Rough figures, taken from calculations and perturbed at random.

Property: (2+/0) thermodynamic transition level above the valence band edge; system: Ge on Al's site next to Si on Al's site in wurtzite AlN (P63mc); approximate r2SCAN meta-GGA value: about 4.05 eV.
In approximate HSE06 hybrid DFT, the metastable acceptor ionization energy (0/1−) associated with an oxygen–zirconium defect pair (Oᵢ–Zr_Ga) in β-gallia (C2/m) is about 2.76 eV.
For reference, the approximate HSE06 hybrid DFT metastable donor ionization energy (1+/0) for a nitrogen–aluminum defect pair (N_O–Al_La) in hexagonal lanthanum(III) oxide is about 3.0 eV.
The approximate HSE06 hybrid DFT value of the transfer energy from bulk Si to bulk Si₀.₇₅Ge₀.₂₅ for the lithium interstitial defect at the interface formed by Si₀.₇₅Ge₀.₂₅ on the (001) face of silicon (sheet concentration of 1.69×10¹⁴ atoms/cm²) (remark: the alloy is an ordered stand-in) is -0.01 eV.
Within approximate r2SCAN meta-GGA, the 3D migration energy Em (upper bound) for N migration by the interstitial mechanism in InGaZnO4 (P2/m, ordered crystalline, charge +3) comes to 1.41 eV.
For the PbS(110) [Fm-3m]/HfSiO₄(100) [I4₁/amd] heterointerface, the valence band offset (PbS relative to HfSiO₄) expected from approximate r2SCAN+rVV10 with HSE06 band edges is 3.86 eV.
The approximate HSE06 hybrid DFT pairing energy ((Ge_Si-Va_Si) (q = -4) formed from Ge_Si (q = 0) + Va_Si (q = -4), > 0 is attractive) for Ge on Si's site next to a vacancy of Si in beta-Si3N4 (P63/m) (remark: Ge_Si–v_Si(-4) may not be converged; Ge_Si–v_Si can rearrange into a lower defect; v_Si(-4) may not be converged; v_Si can rearrange into a lower defect) is about 0.03 eV.
The table lists the approximate HSE06 hybrid DFT Em along [1 0 1] for Ruᵢ migration in monoclinic zirconium oxide (P2₁/c, +4 charge state, unpaired electrons: 2) as 2.86 eV.
